According to ML-DFT-r2SCAN, intermetallic PtY2Zn in P4/mmm has a reflectance at a wavelength of 650 nm of 56.4 %.